Calculated results with some random noise added

1. ferroelectric orthorhombic hafnium dioxide, Hf-site La: approximate HSE06 (-/0) thermodynamic transition level above the valence band edge 0.9 eV